Machine-learning estimates, not calculations

## ferroelectric orthorhombic hafnium oxide, pair made of interstitial O and Hf-site Na (O_i–Na_Hf)
ML-predicted DFT-HSE06 results
remark: shallow levels aren't counted
(3-/5-) CTL below the CBM: 3.23 eV